These calculated values have been blurred a little, so none is exact.

Within approximate HSE06, the binding energy of the complex for neutral defects (> 0 is attractive) for the (Hᵢ–Zn_Ga) defect complex in monoclinic InGaZnO₄ (P2/m, monoclinic, ordered alloy) comes to 2.64 eV.
For the valence band offset ΔE_v (positive if lower in AlInN₂) of orthorhombic AlInN₂(010) [wurtzite (10-10)] covered by monoclinic InTaO₄(010), approximate r²SCAN+rVV10 with HSE06 band edges yields -1.5 eV.
With the approximate r2SCAN functional, the segregation energy at the most favorable site for Ga solute in Ti at 750 K works out to -0.32 eV.
The approximate r2SCAN prediction for the upper bound to the energy barrier for migration in three dimensions of migration of the He interstitial in tetragonal ZrSiO₄ (I4₁/amd, tetragonal, zircon-type, neutral charge state) is 0.68 eV.
For P in place of Ge or Si at the interface of Ge on Si(001) (1.69×10¹⁴ per cm²), the impurity energy at the interface relative to the Ge interior expected from approximate r2SCAN is about -0.3 eV.
Within the approximate HSE06 approximation, the binding energy of the complex for neutral defects (> 0 is attractive) for the (Hᵢ–O_P) defect complex in zinc-blende InP (F-43m, cubic) (remark: O_P–H_i(0) has rearranged away from the named sites) takes the value 1.80 eV.
Modelling half-Heusler LiAlSi(110) covered by orthorhombic LaYO₃(100) with approximate r²SCAN+rVV10 with HSE06 band edges, one finds that the valence band offset ΔE_v (positive if lower in LiAlSi) is -3.47 eV.
